Machine-learning estimates for possibly hypothetical materials:

Formula  Functional  Remark  Result
InSb/In0.0625Al0.5Ga0.4375Sb on GaSb(001)  ML-HSE06 + SOC  this method failed a lab check  conduction band offset Ec(In0.0625Al0.5Ga0.4375Sb) − Ec(InSb) 0.57 eV
InAs0.5625P0.4375/In0.25Al0.75As0.75Sb0.25 heterostructure, (001) orientation, at the in-plane lattice constant of In0.625Ga0.375P  ML-HSE06 + SOC  this method failed a lab check  conduction band offset Ec(In0.25Al0.75As0.75Sb0.25) − Ec(InAs0.5625P0.4375) 0.72 eV
InP/GaAs0.75Sb0.25 heterostructure, (110) orientation, at the in-plane lattice constant of Al0.875Ga0.125As  ML-HSE06 + SOC  this method failed a lab check  conduction band offset Ec(GaAs0.75Sb0.25) − Ec(InP) 0.18 eV
In0.1875Al0.1875Ga0.625As/GaAs0.8125P0.1875 heterostructure, (001) orientation, at the in-plane lattice constant of GaAs  ML-HSE06 + SOC  this method failed a lab check  conduction band offset Ec(GaAs0.8125P0.1875) − Ec(In0.1875Al0.1875Ga0.625As) 0.10 eV
AlN/In0.0625Al0.75Ga0.1875N heterostructure, (0001) orientation, at the in-plane lattice constant of GaN  ML-HSE06 + SOC  this method failed a lab check  conduction band offset Ec(In0.0625Al0.75Ga0.1875N) − Ec(AlN) -0.72 eV
Al0.0625Ga0.9375P/Al0.6875Ga0.3125As0.4375P0.5625 heterostructure, (110) orientation, at the in-plane lattice constant of GaAs  ML-HSE06 + SOC  this method failed a lab check  conduction band offset Ec(Al0.6875Ga0.3125As0.4375P0.5625) − Ec(Al0.0625Ga0.9375P) 0.00 eV
In0.3125Al0.6875N/Al0.25Ga0.75N on GaN(0001)  ML-HSE06 + SOC  this method failed a lab check  conduction band offset Ec(Al0.25Ga0.75N) − Ec(In0.3125Al0.6875N) 0.50 eV
In0.3125Ga0.6875As0.0625Sb0.9375/AlAs0.4375Sb0.5625 heterostructure, (001) orientation, at the in-plane lattice constant of GaSb  ML-HSE06 + SOC  this method failed a lab check  conduction band offset Ec(AlAs0.4375Sb0.5625) − Ec(In0.3125Ga0.6875As0.0625Sb0.9375) 0.34 eV
Si0.5625Ge0.4375/In0.9375Al0.0625P on GaAs(110)  ML-HSE06 + SOC  this method failed a lab check  conduction band offset Ec(In0.9375Al0.0625P) − Ec(Si0.5625Ge0.4375) 0.14 eV
In0.625Ga0.375As0.8125P0.1875/In0.5625Al0.4375As0.25P0.75 on GaSb(001)  ML-HSE06 + SOC  this method failed a lab check  conduction band offset Ec(In0.5625Al0.4375As0.25P0.75) − Ec(In0.625Ga0.375As0.8125P0.1875) 0.73 eV
MgS0.125Se0.0625Te0.8125/ZnTe heterostructure, (001) orientation, at the in-plane lattice constant of MgTe  ML-HSE06 + SOC  this method failed a lab check  conduction band offset Ec(ZnTe) − Ec(MgS0.125Se0.0625Te0.8125) -0.27 eV
In0.3125Ga0.6875As/Al0.75Ga0.25As0.625P0.375 heterostructure, (001) orientation, at the in-plane lattice constant of GaAs  ML-HSE06 + SOC  this method failed a lab check  conduction band offset Ec(Al0.75Ga0.25As0.625P0.375) − Ec(In0.3125Ga0.6875As) 0.36 eV
Al0.0625Ga0.9375As0.5625Sb0.4375/GaAs on GaAs(001)  ML-HSE06 + SOC  this method failed a lab check  conduction band offset Ec(GaAs) − Ec(Al0.0625Ga0.9375As0.5625Sb0.4375) -0.20 eV
In0.125Ga0.875P/AlP on In0.0625Al0.9375P(001)  ML-HSE06 + SOC  this method failed a lab check  conduction band offset Ec(AlP) − Ec(In0.125Ga0.875P) -0.58 eV
In0.5Al0.5As/InP0.5625Sb0.4375 heterostructure, (001) orientation, at the in-plane lattice constant of GaSb  ML-HSE06 + SOC  this method failed a lab check  conduction band offset Ec(InP0.5625Sb0.4375) − Ec(In0.5Al0.5As) -0.13 eV
CdS0.0625Se0.3125Te0.625/Cd0.1875Mg0.8125Te on CdTe(001)  ML-HSE06 + SOC  this method failed a lab check  conduction band offset Ec(Cd0.1875Mg0.8125Te) − Ec(CdS0.0625Se0.3125Te0.625) 1.12 eV